# ML estimates for known or invented materials (not calculations)

With ML-r2SCAN+rVV10 with HSE06 band edges, we obtain for the WSe2 monolayer/Ru(0001) interface (remark: this method failed a lab check) an n-type SBH of 0.84 eV.

With ML-r2SCAN+rVV10 with HSE06 band edges, we obtain for monolayer InSe on CoSi2(111) (remark: this method failed a lab check) an n-type SBH of 0.74 eV.

With ML-r2SCAN+rVV10 with HSE06 band edges, we obtain for the SnSe2 monolayer/Al(111) interface (remark: this method failed a lab check) an n-type SBH of 0.43 eV.

With ML-r2SCAN+rVV10 with HSE06 band edges, we obtain for monolayer PtTe2 on Co(0001) (remark: this method failed a lab check) an n-type SBH of 0.92 eV.

With ML-r2SCAN+rVV10 with HSE06 band edges, we obtain for the GeSe monolayer/Ag(100) interface (remark: this method failed a lab check) an n-type SBH of 0.73 eV.

Calculations on the MoSe2 monolayer/CoSi2(110) interface with ML-r2SCAN+rVV10 with HSE06 band edges (remark: this method failed a lab check) yield an n-type SBH of 0.68 eV.

Calculations on the PtSe2 monolayer/Sn(101) interface with ML-r2SCAN+rVV10 with HSE06 band edges (remark: this method failed a lab check) yield an n-type SBH of 0.73 eV.

With ML-r2SCAN+rVV10 with HSE06 band edges, we obtain for the HfS2 monolayer/PtTe interface (remark: this method failed a lab check) an n-type SBH of 0.28 eV.

Calculations on monolayer ZrNCl on Cd(10-10) with ML-r2SCAN+rVV10 with HSE06 band edges (remark: this method failed a lab check) yield an n-type SBH of 0.16 eV.

Calculations on the WSSe monolayer (S side down)/Zn(0001) interface with ML-r2SCAN+rVV10 with HSE06 band edges (remark: this method failed a lab check) yield an n-type SBH of 0.37 eV.

With ML-r2SCAN+rVV10 with HSE06 band edges, we obtain for the Sb2Te3 monolayer/TaC(100) interface (remark: this method failed a lab check) an n-type SBH of -0.39 eV.

With ML-r2SCAN+rVV10 with HSE06 band edges, we obtain for the Bi2Se3 monolayer/Ag(110) interface (remark: this method failed a lab check) an n-type SBH of -0.89 eV.

With ML-r2SCAN+rVV10 with HSE06 band edges, we obtain for the PdS2 monolayer/Td-MoTe2 interface (remark: this method failed a lab check) an n-type SBH of 0.85 eV.

Calculations on the SnSe monolayer/Au(100) interface with ML-r2SCAN+rVV10 with HSE06 band edges (remark: this method failed a lab check) yield an n-type SBH of 0.85 eV.

With ML-r2SCAN+rVV10 with HSE06 band edges, we obtain for the BiOCl monolayer/ZrTe2 interface (remark: this method failed a lab check) an n-type SBH of 0.32 eV.

With ML-r2SCAN+rVV10 with HSE06 band edges, we obtain for monolayer WSe2 on Sc(10-10) (remark: this method failed a lab check) an n-type SBH of 0.85 eV.

With ML-r2SCAN+rVV10 with HSE06 band edges, we obtain for the SnS monolayer/Zn(0001) interface (remark: this method failed a lab check) an n-type SBH of 0.89 eV.

With ML-r2SCAN+rVV10 with HSE06 band edges, we obtain for the Sb2Te3 monolayer/Rh(100) interface (remark: this method failed a lab check) an n-type SBH of -0.12 eV.

Calculations on monolayer BiOCl on Re(0001) with ML-r2SCAN+rVV10 with HSE06 band edges (remark: this method failed a lab check) yield an n-type SBH of -0.35 eV.

Calculations on the ZrNCl monolayer/Ti2CCl2 interface with ML-r2SCAN+rVV10 with HSE06 band edges (remark: this method failed a lab check) yield an n-type SBH of 0.27 eV.

With ML-r2SCAN+rVV10 with HSE06 band edges, we obtain for the Bi2Se3 monolayer/NiAl(110) interface (remark: this method failed a lab check) an n-type SBH of -0.71 eV.

With ML-r2SCAN+rVV10 with HSE06 band edges, we obtain for the MoSSe monolayer (Se side down)/Au(111) interface (remark: this method failed a lab check) an n-type SBH of 0.92 eV.

With ML-r2SCAN+rVV10 with HSE06 band edges, we obtain for the GeS monolayer/HfSiS interface (remark: this method failed a lab check) an n-type SBH of 1.54 eV.

Calculations on monolayer GaS on Pb(110) with ML-r2SCAN+rVV10 with HSE06 band edges (remark: this method failed a lab check) yield an n-type SBH of 0.42 eV.